Machine-learning estimates, not calculations

1. Pnma PdGe(111) on P-3m1 PtTe2(0001): ML-predicted r2SCAN+rVV10 separation work 1.1 J/m2
2. I4/mcm TlInSe2(100) on Pnma SnSe(100): ML-predicted r2SCAN+rVV10 separation work 0.26 J/m2
3. Mo(110) on Ba2SnO4(001): ML-predicted r2SCAN+rVV10 (remark: this method failed a lab check: work of separation) separation work 0.82 J/m2
4. I4/mmm WSi2(110) on Pm-3m TiRe(110): ML-predicted r2SCAN+rVV10 separation work 5.31 J/m2
5. Pmc21 InGaN2(110) [wurtzite (10-10)] on P-3m1 Nd2O2S(0001): ML-predicted r2SCAN+rVV10 separation work 1.22 J/m2
6. Cu3TaSe4(110) on Ba3As2O8(01-12): ML-predicted r2SCAN+rVV10 separation work 0.92 J/m2
7. Cu(111)/Y2Si2O7(110) (thortveitite structure) stack: ML-predicted r2SCAN+rVV10 (remark: this method failed a lab check: a work of adhesion's change between two substrates) ideal work of separation (W_sep) 0.96 J/m2
8. cubic TaN(100) on V(110): ML-predicted r2SCAN+rVV10 separation work 4.07 J/m2
9. CdGeAs2(100) on NaBr(100): ML-predicted r2SCAN+rVV10 separation work 0.32 J/m2
10. Ti2N(111) on BiOF(001): ML-predicted r2SCAN+rVV10 (remark: this method failed a lab check: work of separation) separation work 2.37 J/m2
11. VN(100) on PdSb2(100): ML-predicted r2SCAN+rVV10 separation work 1.13 J/m2
12. Al(111)/LaGaO3(010) (orthorhombic perovskite structure) stack: ML-predicted r2SCAN+rVV10 (remark: this method failed a lab check: a work of adhesion's change between two substrates) ideal work of separation (W_sep) 2.33 J/m2
13. P21/m In6S7(101) on R-3m MgAl2Se4(0001): ML-predicted r2SCAN+rVV10 separation work 0.22 J/m2
14. P-6m2 LiPd(10-10) on I-42m Cu2CdGeTe4(001): ML-predicted r2SCAN+rVV10 (remark: this method failed a lab check: work of separation) separation work 1.6 J/m2
15. CoAl(110) on BAs(110): ML-predicted r2SCAN+rVV10 (remark: this method failed a lab check: work of separation) separation work 2.46 J/m2
16. ScAuSn(110) on Ta3N5(023): ML-predicted r2SCAN+rVV10 separation work 1.73 J/m2